Approximate values: calculated results with some random noise added.

For the P impurity in Ti at T = 600 K, the approximate r2SCAN free energy of grain boundary segregation is -0.91 eV.
Note on Sn_Ga or Sn_In at the In0.25Ga0.75As/GaAs(001) interface (areal density 1.56 × 10¹⁴ cm⁻²): partitioning energy (bulk In0.25Ga0.75As minus bulk GaAs) with approximate r2SCAN is -0.2 eV.
Evaluating the VBO (first layer − the second layer) for In0.4375Al0.375Ga0.1875Sb/Ga0.125In0.875Sb on InSb(001) (remark: a layer has next to no gap) with approximate HSE06 with spin–orbit coupling gives about 0.00 eV.
The approximate HSE06 data give the ε(−/2−) − Ev for the C–vacancy pair in Si as about 1.4 eV.
The approximate HSE06 result for the E_rel (Ga site, GaN interior, main interface site = 0) of Fe in place of Al or Ga at the interface of AlN on GaN(0001) (2.85×10¹⁴ per cm²) is 0.05 eV.
The predicted pairing energy (EF = Ev + Eg/2, energy released on pairing) for Al on Zr's site next to Ge on Zr's site in monoclinic ZrO2 (P21/c), using approximate HSE06, is about 0.27 eV.
The E(d = 4.57 Å) − E(nearest pair) for q = +1 (lowest found) obtained with approximate r2SCAN for F replacing O next to Ti replacing Zr in monoclinic ZrO2 is about 0.06 eV.
For the Ec − ε(+/−) of Si replacing B in c-BN, approximate HSE06 yields 0.06 eV.
Here the E(d = 4.81 Å) − E(nearest pair) for q = +2 (lowest found) for F replacing O next to Nb replacing Zr in monoclinic ZrO2 (#14) is given by approximate r2SCAN as 0.0 eV.
Q: What is the approximate HSE06 ε(2−/3−) − Ev for Ag replacing Cd next to a Cd vacancy in CdTe (remark: Ag_Cd–v_Cd(-3) is lower with its parts further apart; Ag_Cd–v_Cd can rearrange into a lower defect)? A: 1.09 eV.
Approximate HSE06 predicts the pairing energy (neutral defects, energy released on pairing) for Ta on Zr's site next to interstitial H in monoclinic ZrO2 (P21/c) to be 1.71 eV.
Next is Cu as an interstitial at the interface of In0.25Ga0.75As on GaAs(001) (1.56×10¹⁴ per cm²), where approximate r2SCAN puts the segregation energy E_seg from the GaAs interior at about -0.1 eV.
Approximate r²SCAN (Ansatz, unrelaxed, k points: 2) predicts the electron barrier height shift for a-Ni0.50Si0.50/Si interface model 3 with B_Si in plane 1 (site 1, 4 Si in the first shell) to be 0.20 eV.
